These calculated values have been blurred a little, so none is exact

Calculations on vacancy-mediated Zr_Ag (V_Ag partner) in fcc Ag with approximate r2SCAN yield a migration enthalpy (in all three dimensions) of 0.23 eV.
With approximate HSE06, we obtain for the Zr interstitial in the +4 charge state in hexagonal La2O3 an activation energy for migration (within the (0 0 1) plane) of 1.41 eV.
Calculations on sulfur migration by the vacancy mechanism in ZnO (P63mc) (wurtzite, on O's site, paired with a vacancy of O, charge +2) with approximate HSE06 yield an activation energy for migration (within the (0 0 1) plane) of 1.38 eV.
With approximate HSE06, we obtain for In in interstitial configuration [+1] in GaN (P63mc) (wurtzite) (remark: In r2SCAN a form with the displaced host atom further from the guest, or the host further rearranged, lies up to 0.2 eV below the lowest compact form) a long-range migration barrier (within the (0 0 1) plane) of 1.55 eV.
Calculations on interstitial Pt atoms [+2] in InGaZnO4 (ordered crystalline) with approximate HSE06 yield a kinetic barrier to long-range diffusion (along [0 1 0]) of 2.57 eV.
With approximate r2SCAN, we obtain for Mg_Ta with a neighbouring V_Ta in Ta (Im-3m) (bcc) a migration energy (in all three dimensions) of 0.67 eV.
With approximate HSE06, we obtain for diffusing He interstitials in charge state 0 in Si2N2O (Cmc21) (orthorhombic) a rate-limiting migration barrier (along [0 0 1]) of 0.35 eV.
Calculations on N in interstitial configuration in charge state -1 in ZnTe (F-43m) (zinc-blende) with approximate HSE06 (remark: The final single points moved r2SCAN's barrier by +0.13 eV, so it depends on the k-points, or on which electronic state a run finds) yield a rate-limiting migration barrier (in all three dimensions) of 0.86 eV.
With approximate HSE06, we obtain for Mo migration by the interstitial mechanism in TiO2 (I41/amd) (anatase, charge +4) (remark: If the spin changes on the way, to 2 unpaired electrons, the barrier in r2SCAN could be as low as 1.45 eV; If the spin changes on the way, to 2 unpaired electrons, the barrier in HSE06 could be as low as 1.45 eV) a diffusion barrier (in all three dimensions) of 1.76 eV.
With approximate r2SCAN, we obtain for Co on interstitial sites in the +1 charge state in fluorite CaF2 (unpaired electrons: 2) a hopping barrier for long-range diffusion (in all three dimensions) of 1.5 eV.
With approximate r2SCAN, we obtain for the As interstitial, q = +5 in In2O3 (Ia-3) (bixbyite) (remark: r2SCAN's barrier changed by -0.31 eV from the smaller supercell to the larger, so it may not be converged in the cell's size; In r2SCAN a form with the displaced host atom further from the guest, or the host further rearranged, lies up to 0.2 eV below the lowest compact form) a rate-limiting migration barrier (in all three dimensions) of 1 eV.
With approximate r2SCAN, we obtain for the interstitial O atom carrying total charge -2 in β-Si3N4 a migration barrier (along [0 0 1]) of 0.48 eV.